Surrogate-model predictions

{"compound": "CoPt (100) (P4/mmm) on top of TaN (10-10) (P-6m2)", "method": "ML-estimated r2SCAN+rVV10", "work of separation [J/m²]": 2.8}
{"compound": "TaAs2 (20-1) (C2/m) on top of BaO2 (001) (I4/mmm)", "method": "ML-estimated r2SCAN+rVV10", "remark": "this method failed a lab check: work of separation", "work of separation [J/m²]": 0.61}
{"compound": "Fm-3m PtSn2(110) on I-42d ZnGeAs2(110)", "method": "ML-estimated r2SCAN+rVV10", "remark": "this method failed a lab check: work of separation", "work of separation [J/m²]": 0.95}
{"compound": "Fd-3m ZrMo2(110) on P63/mmc Mg(0001)", "method": "ML-estimated r2SCAN+rVV10", "work of separation [J/m²]": 2.67}
{"compound": "P63/m Si3N4(10-10) on Fdd2 Au2O3(110)", "method": "ML-estimated r2SCAN+rVV10", "work of separation [J/m²]": 2.83}
{"compound": "Mn2Au (103) (I4/mmm) on top of Sn (110) (I41/amd)", "method": "ML-estimated r2SCAN+rVV10", "work of separation [J/m²]": 1.87}
{"compound": "BaTiO3 (11-20) (R3m) on top of Sr2Nb2O7 (010) (Cmc21)", "method": "ML-estimated r2SCAN+rVV10", "work of separation [J/m²]": 1.04}
{"compound": "Ta2Ni (110) (I4/mcm) on top of SeO2 (100) (P42/mbc)", "method": "ML-estimated r2SCAN+rVV10", "remark": "this method failed a lab check: work of separation", "work of separation [J/m²]": 6.52}
{"compound": "Ba2PbO4 (112) (I4/mmm) on top of SrBi2O4 (100) (C2/m)", "method": "ML-estimated r2SCAN+rVV10", "work of separation [J/m²]": 0.35}
{"compound": "Pm-3m LaCd(110) on P-3m1 Ta2C(01-11)", "method": "ML-estimated r2SCAN+rVV10", "work of separation [J/m²]": 2.61}
{"compound": "LaRu2 (111) (Fd-3m) on top of SrZn2As2 (0001) (P-3m1)", "method": "ML-estimated r2SCAN+rVV10", "remark": "this method failed a lab check: work of separation", "work of separation [J/m²]": 1.83}
{"compound": "CaSc2O4 (001) (Pnma) on top of AgLaOS (001) (P4/nmm)", "method": "ML-estimated r2SCAN+rVV10", "work of separation [J/m²]": 1.01}
{"compound": "KAuO2 (001) (Pmmm) on top of SiO2 (01-11) (P3221)", "method": "ML-estimated r2SCAN+rVV10", "work of separation [J/m²]": 0.7}
{"compound": "Rh2O3 (001) (Pbcn) on top of SiC (110) (F-43m)", "method": "ML-estimated r2SCAN+rVV10", "work of separation [J/m²]": 4.27}
{"compound": "BaMoO3 (111) (Pm-3m) on top of MnGa (001) (P4/mmm)", "method": "ML-estimated r2SCAN+rVV10", "work of separation [J/m²]": 2.52}
{"compound": "Al (100) (Fm-3m) on top of CuAlS2 (110) (I-42d)", "method": "ML-estimated r2SCAN+rVV10", "remark": "this method failed a lab check: work of separation", "work of separation [J/m²]": 0.74}
{"compound": "Pnma BaCu2S2(001) on R-3m TlBiS2(10-14)", "method": "ML-estimated r2SCAN+rVV10", "work of separation [J/m²]": 1.22}
{"compound": "YSb (100) (Fm-3m) on top of CoF2 (100) (P42/mnm)", "method": "ML-estimated r2SCAN+rVV10", "remark": "this method failed a lab check: work of separation", "work of separation [J/m²]": 1.19}
{"compound": "P42/m La2Pd2O5(100) on P-4m2 AlInP2(100) [zincblende (110)]", "method": "ML-estimated r2SCAN+rVV10", "work of separation [J/m²]": 1.58}
{"compound": "Cu2ZnSnS4 (001) (I-4) on top of Bi2GeO5 (100) (Cmc21)", "method": "ML-estimated r2SCAN+rVV10", "work of separation [J/m²]": 0.89}
{"compound": "TaN (001) (rock salt structure) covered by CoAl (110)", "method": "ML-estimated r2SCAN+rVV10", "remark": "this method has passed no lab check, and failed one on pairs that react", "work of separation [J/m²]": 3.14}
{"compound": "Im-3m Fe(110) on F-43m InP(110)", "method": "ML-estimated r2SCAN+rVV10", "remark": "this method failed a lab check: work of separation", "work of separation [J/m²]": 2.48}
{"compound": "ScGe (111) (Cmcm) on top of ZrC (100) (Fm-3m)", "method": "ML-estimated r2SCAN+rVV10", "work of separation [J/m²]": 1.98}
{"compound": "NdHg (111) (Pm-3m) on top of MoSi2 (110) (I4/mmm)", "method": "ML-estimated r2SCAN+rVV10", "work of separation [J/m²]": 2.44}